A fitted model's guesses for real and hypothetical materials (not simulated directly):

cesium tetramolybdate (Cs₂Mo₄O₁₃) in P1̄, #2, chlorine atom occupying an oxygen lattice site (Cl_O)
functional: an ML model of the study of a defect (r²SCAN, against HSE06's band edges)
remark: further charges may be stable
mid-gap defect formation energy in the most favourable chemical-potential limit: 0.58 eV

Zr2Fe2Mo3O16 in Fddd, interstitial F
functional: an ML model of the study of a defect (r²SCAN, against HSE06's band edges)
remark: further charges may be stable
mid-gap defect formation energy in the most favourable chemical-potential limit: 1.80 eV

BaSnS₃ in Pnma, #62, nitrogen atom occupying a sulfur lattice site (N_S), in the growth that favours it most
functional: ML-r²SCAN+rVV10 with HSE06 band edges
remark: further charges may be stable
ΔHf (EF = E_VBM + Eg/2): 3.23 eV

bodieite (Bi₂(SO₄)(TeO₃)₂), carbon atom occupying an oxygen lattice site (C_O), in the growth that favours it most
functional: ML-r²SCAN with HSE06 band edges
remark: further charges may be stable
ΔHf (EF = E_VBM + Eg/2): 4.93 eV

yttrium metaborate (YB₃O₆) in Ibam, #72, beryllium atom occupying a boron lattice site (Be_B), in the growth that favours it most
functional: ML-r²SCAN with HSE06 band edges
remark: further charges may be stable
ΔHf (EF = E_VBM + Eg/2): -0.49 eV

SnGe₄TeS₅ in P6̄m2, #187, antisite tellurium on the germanium sublattice (Te_Ge), in the growth that favours it most
functional: ML-r²SCAN+rVV10 with HSE06 band edges
remark: further charges may be stable
ΔHf (EF = E_VBM + Eg/2): 1.50 eV

Fe₁₁O₁₅N in P1, #1, interstitial oxygen (Oᵢ), in the growth that favours it most
functional: ML-r²SCAN with HSE06 band edges
remark: further charges may be stable
ΔHf (EF = E_VBM + Eg/2): 3.14 eV

Li₄CdP₂ in Cc, #9, vacancy on the lithium sublattice (V_Li), in the growth that favours it most
functional: ML-r²SCAN+rVV10 with HSE06 band edges
remark: further charges may be stable
ΔHf (EF = E_VBM + Eg/2): 0.21 eV

Bi2SeS2 in Pnma, Si on Bi's site, in the growth that favours it most
functional: ML-r²SCAN with HSE06 band edges
remark: further charges may be stable
ΔHf (EF = E_VBM + Eg/2): 1.12 eV

BiInS₃ in Pnma, #62, interstitial hydrogen (Hᵢ), in the growth that favours it most
functional: ML-r²SCAN+rVV10 with HSE06 band edges
remark: further charges may be stable
ΔHf (EF = E_VBM + Eg/2): 0.61 eV

W7MoO16 in P-6m2, V on Mo's site, in the growth that favours it most
functional: ML-r²SCAN+rVV10 with HSE06 band edges
remark: further charges may be stable
ΔHf (EF = E_VBM + Eg/2): 0.42 eV

indium monotelluride (InTe) in R3m, #160, bromine atom occupying a tellurium lattice site (Br_Te), in the growth that favours it most
functional: ML-r²SCAN+rVV10 with HSE06 band edges
remark: further charges may be stable
ΔHf (EF = E_VBM + Eg/2): 0.86 eV

CaAl₂Si₂As₂ in R3̄m, #166, interstitial hydrogen (Hᵢ)
functional: an ML model of the study of a defect (r²SCAN, against HSE06's band edges)
remark: further charges may be stable
mid-gap defect formation energy in the most favourable chemical-potential limit: 1.21 eV

InO in C2/m, interstitial B
functional: an ML model of the study of a defect (r²SCAN+rVV10, against HSE06's band edges)
remark: further charges may be stable
mid-gap defect formation energy in the most favourable chemical-potential limit: 2.23 eV

SrY2S4 in Pnma, Ca on Sr's site, in the growth that favours it most
functional: ML-r²SCAN with HSE06 band edges
remark: further charges may be stable
ΔHf (EF = E_VBM + Eg/2): 0.23 eV

Mg₂HgZnSe₄ in I4̄2m, #121, lithium atom occupying a zinc lattice site (Li_Zn), in the growth that favours it most
functional: ML-r²SCAN+rVV10 with HSE06 band edges
remark: further charges may be stable
ΔHf (EF = E_VBM + Eg/2): 0.34 eV

SrGa₂Ge₂O₈ in P2₁/c, #14, antisite germanium on the gallium sublattice (Ge_Ga), in the growth that favours it most
functional: ML-r²SCAN with HSE06 band edges
remark: further charges may be stable
ΔHf (EF = E_VBM + Eg/2): -0.70 eV

In3AlAs4 in P-43m, interstitial In, in the growth that favours it most
functional: ML-r²SCAN+rVV10 with HSE06 band edges
remark: further charges may be stable
ΔHf (EF = E_VBM + Eg/2): 2.35 eV

HgAs4 in P212121, Hg vacancy, in the growth that favours it most
functional: ML-r²SCAN+rVV10 with HSE06 band edges
remark: further charges may be stable
ΔHf (EF = E_VBM + Eg/2): 0.70 eV

gallium telluride (GaTe) in R3m, #160, phosphorus atom occupying a tellurium lattice site (P_Te), in the growth that favours it most
functional: ML-r²SCAN+rVV10 with HSE06 band edges
remark: further charges may be stable
ΔHf (EF = E_VBM + Eg/2): 0.33 eV

molybdenum sulfide selenide (MoSeS) in P3̄m1, #164, silicon atom occupying a selenium lattice site (Si_Se), in the growth that favours it most
functional: ML-r²SCAN+rVV10 with HSE06 band edges
remark: further charges may be stable
ΔHf (EF = E_VBM + Eg/2): 1.95 eV

AgGa₂AsSe₂ in I4̄m2, #119, strontium atom occupying a silver lattice site (Sr_Ag), in the growth that favours it most
functional: ML-r²SCAN+rVV10 with HSE06 band edges
remark: further charges may be stable
ΔHf (EF = E_VBM + Eg/2): 1.49 eV

barium metaniobate (BaNb₂O₆) in P2₁/c, #14, interstitial niobium (Nbᵢ), in the growth that favours it most
functional: ML-r²SCAN with HSE06 band edges
remark: further charges may be stable
ΔHf (EF = E_VBM + Eg/2): -2.72 eV

Be₁₅FeO₁₆ in Cm, #8, vacancy on the oxygen sublattice (V_O), in the growth that favours it most
functional: ML-r²SCAN with HSE06 band edges
remark: further charges may be stable
ΔHf (EF = E_VBM + Eg/2): 3.15 eV